A fitted model's guesses for known or invented materials (not first-principles results):

With ML-r2SCAN+rVV10 with HSE06 band edges, we obtain for interstitial Sb in Sb2Te2Se in R-3m (in the growth that favours it most) (remark: further charges may be stable) a formation energy with Fermi level in mid gap of 1.71 eV.
With an ML model of the study of a defect (r2SCAN+rVV10, against HSE06's band edges), we obtain for H at an interstitial site (H_i) in Ga3Be2Hg2Cu3Te10 in C2 (remark: further charges may be stable) a defect's formation energy in mid-gap, under the growth that favours it of 1.72 eV.
Calculations on a S vacancy (VS) in C14H16S4 in P-1 (in the growth that favours it most) with ML-r2SCAN+rVV10 with HSE06 band edges (remark: further charges may be stable) yield a formation energy with Fermi level in mid gap of 0.39 eV.
Calculations on F on Te's site in TeSO4 in Cc with an ML model of the study of a defect (r2SCAN, against HSE06's band edges) (remark: further charges may be stable) yield a defect's formation energy in mid-gap, under the growth that favours it of 1.69 eV.
With ML-r2SCAN+rVV10 with HSE06 band edges, we obtain for substitutional F on the S site (FS) in GeAsS in Pnna (in the growth that favours it most) (remark: further charges may be stable) a formation energy with Fermi level in mid gap of 1.32 eV.
Calculations on substitutional B on the Se site (BSe) in AgYSe2 in P2_12_12_1 (in the growth that favours it most) with ML-r2SCAN with HSE06 band edges (remark: further charges may be stable) yield a formation energy with Fermi level in mid gap of 4.03 eV.
Calculations on interstitial Mg in Hf3GeO8 in I-42m with an ML model of the study of a defect (r2SCAN, against HSE06's band edges) (remark: further charges may be stable) yield a defect's formation energy in mid-gap, under the growth that favours it of 3.81 eV.
With an ML model of the study of a defect (r2SCAN+rVV10, against HSE06's band edges, with one trapped carrier's self-interaction removed), we obtain for substitutional F on the O site (FO) in CaSb2O4 in C2/m (remark: further charges may be stable) a defect's formation energy in mid-gap, under the growth that favours it of 0.29 eV.
With an ML model of the study of a defect (r2SCAN, against HSE06's band edges), we obtain for substitutional N on the O site (NO) in MgCa2O3 in P-3m1 (remark: further charges may be stable) a defect's formation energy in mid-gap, under the growth that favours it of 1.09 eV.
Calculations on substitutional Li on the Zn site (LiZn) in AlZnLa3S7 in P6_3 (in the growth that favours it most) with ML-r2SCAN with HSE06 band edges (remark: further charges may be stable) yield a formation energy with Fermi level in mid gap of -0.03 eV.
Calculations on a K vacancy (VK) in KB3SeO7 in P-1 (in the growth that favours it most) with ML-r2SCAN with HSE06 band edges (remark: further charges may be stable) yield a formation energy with Fermi level in mid gap of 0.18 eV.
Calculations on the Sr self-interstitial (Sr_i) in strontium tungstate in I4_1/a (in the growth that favours it most) with ML-r2SCAN with HSE06 band edges (remark: further charges may be stable) yield a formation energy with Fermi level in mid gap of 2.58 eV.
With an ML model of the study of a defect (r2SCAN, against HSE06's band edges, with one trapped carrier's self-interaction removed), we obtain for substitutional Si on the Se site (SiSe) in Be3ZnSe4 in P-43m (remark: further charges may be stable) a defect's formation energy in mid-gap, under the growth that favours it of 2.88 eV.
Calculations on Li at an interstitial site (Li_i) in SnBeCu2Se2S2 in Fmm2 (in the growth that favours it most) with ML-r2SCAN+rVV10 with HSE06 band edges (remark: further charges may be stable) yield a formation energy with Fermi level in mid gap of 1.01 eV.
Calculations on Li at an interstitial site (Li_i) in Cs3YB2O6 in P-3m1 with an ML model of the study of a defect (r2SCAN, against HSE06's band edges) (remark: further charges may be stable) yield a defect's formation energy in mid-gap, under the growth that favours it of 0.22 eV.
With an ML model of the study of a defect (r2SCAN, against HSE06's band edges, with one trapped carrier's self-interaction removed), we obtain for Sb on V's site in LaVO4 in I41/amd (remark: further charges may be stable) a defect's formation energy in mid-gap, under the growth that favours it of 0.77 eV.
Calculations on substitutional Cl on the O site (ClO) in Al4Ga2O9 in Pbam (in the growth that favours it most) with ML-r2SCAN with HSE06 band edges (remark: further charges may be stable) yield a formation energy with Fermi level in mid gap of 1.97 eV.
Calculations on substitutional Cl on the O site (ClO) in wolframite-type zinc tungstate (in the growth that favours it most) with ML-r2SCAN with HSE06 band edges (remark: further charges may be stable) yield a formation energy with Fermi level in mid gap of 0.92 eV.
Calculations on a Si vacancy (VSi) in Al2Ru3Si3 in P-1 (in the growth that favours it most) with ML-r2SCAN with HSE06 band edges (remark: further charges may be stable) yield a formation energy with Fermi level in mid gap of 0.62 eV.
With ML-r2SCAN+rVV10 with HSE06 band edges, we obtain for substitutional Sn on the As site (SnAs) in BaLiAs in P-6m2 (in the growth that favours it most) (remark: further charges may be stable) a formation energy with Fermi level in mid gap of 0.85 eV.
With ML-r2SCAN with HSE06 band edges, we obtain for substitutional F on the O site (FO) in alumotantite (aluminum tantalate) (in the growth that favours it most) (remark: further charges may be stable) a formation energy with Fermi level in mid gap of -1.07 eV.
Calculations on an O vacancy (VO) in Nb3ScO6 in R-3 (in the growth that favours it most) with ML-r2SCAN with HSE06 band edges (remark: further charges may be stable) yield a formation energy with Fermi level in mid gap of 1.67 eV.
Calculations on S on the Rb site (SRb) in Rb2TeS2 in Cmc2_1 (in the growth that favours it most) with ML-r2SCAN with HSE06 band edges (remark: further charges may be stable) yield a formation energy with Fermi level in mid gap of 1.27 eV.
With ML-r2SCAN with HSE06 band edges, we obtain for a U substitutional on S in orthorhombic TaTlS3 in #62 (in the growth that favours it most) (remark: further charges may be stable) a formation energy with Fermi level in mid gap of 1.89 eV.
Calculations on substitutional In on the Cd site (InCd) in Cd4Te3Se in Pmm2 with an ML model of the study of a defect (r2SCAN+rVV10, against HSE06's band edges) (remark: further charges may be stable) yield a defect's formation energy in mid-gap, under the growth that favours it of -0.15 eV.
Calculations on substitutional Li on the Sr site (LiSr) in ZrSr6O8 in Fm-3m (in the growth that favours it most) with ML-r2SCAN with HSE06 band edges (remark: further charges may be stable) yield a formation energy with Fermi level in mid gap of 0.26 eV.
Calculations on substitutional F on the O site (FO) in GeS2O6 in P2_1/c (in the growth that favours it most) with ML-r2SCAN with HSE06 band edges (remark: further charges may be stable) yield a formation energy with Fermi level in mid gap of 1.05 eV.
Calculations on H at an interstitial site (H_i) in Bi2Ca2O5 in P-1 with an ML model of the study of a defect (r2SCAN, against HSE06's band edges) (remark: further charges may be stable) yield a defect's formation energy in mid-gap, under the growth that favours it of 0.21 eV.
With ML-r2SCAN with HSE06 band edges, we obtain for substitutional N on the O site (NO) in alarsite (aluminum arsenate) (in the growth that favours it most) (remark: further charges may be stable) a formation energy with Fermi level in mid gap of 4.38 eV.
With ML-r2SCAN+rVV10 with HSE06 band edges, we obtain for S vacancy in VWReS6 in P63/m (in the growth that favours it most) (remark: further charges may be stable) a formation energy with Fermi level in mid gap of 1.90 eV.
Calculations on substitutional S on the O site (SO) in Hf3Zr2O10 in Cmm2 with an ML model of the study of a defect (r2SCAN, against HSE06's band edges) (remark: further charges may be stable) yield a defect's formation energy in mid-gap, under the growth that favours it of 1.68 eV.